{"formula": "nickel monoaluminide (NiAl)", "sg": "P4/nmm, no. 129", "case": "(001) slab", "xc": "ML-RPBE", "ΔE_ads(OH) at the RPBE level [eV]": -1.05}
{"formula": "IrO4Ti(111) surface", "sg": "P2/c, no. 13", "xc": "ML-RPBE", "RPBE ΔE_ads(*S) [eV]": -0.30}